Ga4As3N (space group P-6m2) by ML-hybrid DFT (HSE06) => estimated band gap 0.00 eV
orthorhombic Br8 Ce1 H2 Tl1 (space group Immm, no. 71) by ML-hybrid DFT (HSE06) => estimated band gap 1.40 eV
a-Sn19Ge12Te62S7 by ML-DFT (r2SCAN) (remark: a learned potential made the glass) => static dielectric constant 36.1
monoclinic F4 Na2 O1 V1 (space group C2/c, no. 15) by ML-r2SCAN+U => hole mass 30.6 m_e
monoclinic F7 K2 Pb1 (space group C2/c, no. 15) by ML-r2SCAN and HSE06 => static permittivity 7.5
orthorhombic In6 Mo5 P1 Ru1 Si8(001) surface (space group Pnma, no. 62) by ML-DFT (r2SCAN) => work function 4.17 eV
monoclinic Ba2 Cr1 F14 Mg1 Mn2 (space group Pc, no. 7) by ML-r2SCAN+U => estimated band gap 2.37 eV
triclinic Ba2 Ca1 O6 W1 (space group P-1, no. 2) by ML-DFT (r2SCAN) => mean electron mass 0.89 m_e